Surrogate-model predictions

compound  method  remark  result
TiAl-terminated antiperovskite-type Ti3AlN(111) with a Cu(111) overlayer  ML-estimated r²SCAN+rVV10  this method has passed no lab check, and failed one on pairs that react  work of separation (WoS) 3.69 J/m^2
P4/nmm ZrS(001) on Im-3m K(100)  ML-estimated r²SCAN+rVV10  -  work of interfacial separation 0.4 J/m^2
cubic BAs(110)/rock-salt KF(100) junction  ML-estimated r²SCAN+rVV10  -  work of interfacial separation 0.28 J/m^2
hexagonal Cd(0001)/cubic YH2(111) junction  ML-estimated r²SCAN+rVV10  -  work of interfacial separation 1.18 J/m^2
tetragonal MgF2(100)/cubic ZnS(110) junction  ML-estimated r²SCAN+rVV10  -  work of interfacial separation 0.31 J/m^2
P42/nmc ZrO2(101) on P-3m1 SrMg2N2(0001)  ML-estimated r²SCAN+rVV10  -  work of interfacial separation 1.82 J/m^2
F-43m BP(110) on P3121 BeF2(10-10)  ML-estimated r²SCAN+rVV10  -  work of interfacial separation 1.15 J/m^2
monoclinic As2S3(010)/orthorhombic BiInO3(010) junction  ML-estimated r²SCAN+rVV10  -  work of interfacial separation 0.55 J/m^2
Pm-3m Na3OCl(100) on Pnma MgB4(101)  ML-estimated r²SCAN+rVV10  -  work of interfacial separation 2.09 J/m^2
tetragonal CoPt(100)/rhombohedral TlSbTe2(11-20) junction  ML-estimated r²SCAN+rVV10  this method failed a lab check: work of separation  work of interfacial separation 1.91 J/m^2
kesterite Cu2ZnSnS4(100)/orthorhombic Bi2SiO5(100) junction  ML-estimated r²SCAN+rVV10  -  work of interfacial separation 1.09 J/m^2
fcc Pt(111)/β-Mo2N(101) junction  ML-estimated r²SCAN+rVV10  -  work of interfacial separation 5.63 J/m^2
orthorhombic BaAg2(011)/cubic PrB6(111) junction  ML-estimated r²SCAN+rVV10  -  work of interfacial separation 1.07 J/m^2
tetragonal Ir3Si(001)/cubic RhSi(100) junction  ML-estimated r²SCAN+rVV10  -  work of interfacial separation 4.18 J/m^2
chalcopyrite CuAlTe2(110)/rhombohedral CsGeI3(11-20) junction  ML-estimated r²SCAN+rVV10  -  work of interfacial separation 0.33 J/m^2
Pm-3m ScAl3(111) on Pm-3m CsCl(110)  ML-estimated r²SCAN+rVV10  this method failed a lab check: work of separation  work of interfacial separation 0.38 J/m^2